Estimates from a network trained on simulations for possibly hypothetical materials:

ML-HSE06 on a learned potential's paths run on Tm6WO12 in R-3, diffusion of interstitial W, ion charge: 2, path: the easiest finished: activation energy for migration = 1.58 eV
ML-r2SCAN run on Li2Pt3P in R-3m finished: plasma frequency = 4.50 eV
ML-r²SCAN+rVV10 run on amorphous Sb20Si25S31Ti24 (remark: a learned potential made the glass) finished: modulus of elasticity = 53 GPa
ML-r2SCAN run on PtHf6S8 in R-3 finished: bulk elastic modulus = 89 GPa
ML-r2SCAN run on amorphous Ge–Te–S (35 at.% Ge, 20 at.% Te and 45 at.% S) (remark: a learned potential made the glass) finished: static relative permittivity ε_r = 11.0
ML-r2SCAN run on amorphous SiO2/HfO2 with an oxide layer of 75% P and 25% Na (remark: a learned potential made the glass; this method failed a lab check; the HfO2 is largely crystalline) finished: ΔV_th = -0.829 V
ML-r²SCAN+rVV10 run on TlKTiSe4 in Cm finished: electron effective mass = 1.31 m0
ML-HSE06+SOC run on InxGa1−xAs (x = 0.875)/InP, strained to GaSb (001) (remark: this method failed a lab check) finished: valence band step from InP to In0.875Ga0.125As = 0.27 eV
ML-r²SCAN with HSE06 band edges run on ZnPdO3 in R3c, Ba incorporated on the O sublattice (Ba(O)) (remark: further charges may be stable) finished: trap level E_t − E_v (+/0) = 1.53 eV
ML-r²SCAN with HSE06 band edges run on Ti3Pd5 on 4H-SiC(000-1) (remark: this method failed a lab check) finished: Φ_Bn = 1.39 eV
ML-r2SCAN run on IrP2 in C2/c, (110) surface finished: γ_surf = 1.78 J m-2
ML-r²SCAN+rVV10 run on WSi2(110)/1L-PtS2 contact finished: unrelaxed work of adhesion = 1.43 J m-2